Estimated by a model fitted to DFT

| Formula | Space group | Case | Functional | Association energy (Fermi energy at mid-gap, energy released on pairing) [eV] |
|---|---|---|---|---|
| 4H-carborundum | No. 186 | silicon-site magnesium complexed with carbon-site indium | ML-predicted HSE | 1.38 |